To the reader: each result here is what a machine-learned model estimates the named functional would give, not a calculation or measurement. Some random noise has been added.

We consider Au(001) on Al-ended 211 MAX-type Nb2AlC(0001) with Si at a coverage of 2/3 ML trapped beneath the film (remark: this method has passed no lab check, and failed one on pairs that react), for which the surrogate r2SCAN+rVV10 relaxed work of separation (impurity left on the energetically preferred surface) is 2.69 J/m2.
We consider a single Si atom replacing Ti in the first coordination shell of a single Fe interstitial in TiO2 (P42/mnm), for which the surrogate HSE06 binding energy (drop in energy from two distant neutral defects to one neutral pair) is 0.3 eV.
Next is Co(0001) on Sr-ended SrHfO3(101) (orthorhombic perovskite structure) with P at a dose of 3.0e14 cm^-2 where the two meet (remark: this method failed a lab check: a work of adhesion's change between two substrates), where surrogate r2SCAN+rVV10 puts the separation energy per unit area (after relaxation, impurity kept on the side that minimizes the energy) at 1.6 J/m².
Our surrogate HSE06 estimate of the defect binding energy (pair and separate parts all uncharged, positive means bound) for AlAs containing an extra Co atom between lattice sites and a single Li interstitial as nearest neighbours is 0.8 eV.
Checked the surrogate r2SCAN relaxed work of separation for a film of Cr(110) on ZrN(110) (rock salt structure) with 1.4e15 atoms/cm² of B at the interface (remark: not checked against measurements) and got 4.19 J/m².
In this work, the pairing energy (isolated neutral defects minus neutral pair, positive if bound) for Si substituting for Ge adjacent to substitutional Sb on the Ge site in Ge (Fd-3m) at the surrogate HSE06 level is 0.6 eV.
We consider the O interstitial at the plane of contact between TaB2 and SiGe(110) (remark: an idealized interface), for which the surrogate r2SCAN interface segregation energy (referenced to the dopant inside the semiconductor, negative if the best interface site attracts it) is about -1.0 eV.
The predicted neutral complex binding energy for a defect pair in BN (F-43m) with the Ag_i defect next to an interstitial S atom, using surrogate HSE06, is 4.71 eV.
Applied to the TiN(001)/VB(101) (CrB structure) junction incorporating Ti at an areal density of 4.4 nm^-2 (remark: not checked against measurements), surrogate r2SCAN gives the relaxed work of separation as about 2.51 J/m².
As for the Pt3In/Si(001) heterointerface hosting a single Sb atom replacing Si (remark: an idealized interface), the minimum segregation energy (interface minus semiconductor interior, at the most favourable site) with surrogate r2SCAN comes out at -0.6 eV.
Turning to S occupying one Ge site at the interface that Ge(001) forms with Eu (remark: an idealized interface), the surrogate r2SCAN interfacial segregation energy amounts to -5.7 eV.
